At the ML-r2SCAN with HSE06 band edges level, the NiGa/Si(100) interface, with Sn segregation (remark: this method failed a lab check) shows an n-SBH of 0.51 eV.
At the ML-r2SCAN with HSE06 band edges level, LaNi3 on InGaP2(001) (remark: this method failed a lab check) shows an n-SBH of 0.49 eV.